compound & symmetry & case & functional & remark & result \\
\hline
CuZr electrode on Al2O3 & - & - & ML-r²SCAN & a learned potential made the glass; this method failed a lab check & effective metal work function 3.73 eV \\
GaSbSe3 & Pnma & Sb-on-Ga antisite defect & ML-r²SCAN+rVV10 with HSE06 band edges & further charges may be stable & donor level (+/0) above E_v 0.63 eV \\
HfNb5Ru6 & Immm & - & ML-r²SCAN & - & plasma energy 3.72 eV \\
InAs0.3125P0.6875/Al0.3125Ga0.6875As0.75P0.25 on AlAs0.9375P0.0625(001) & - & - & ML-HSE06 with spin–orbit coupling & this method failed a lab check & valence-band edge of InAs0.3125P0.6875 above that of Al0.3125Ga0.6875As0.75P0.25 0.18 eV \\